Estimates for ideal, clean interfaces

Q: What does ML-predicted r2SCAN+rVV10 give for Pm-3m TiRu(100) on P4/mmm MnIr(112)?
A: The work of separation is 4.77 J/m².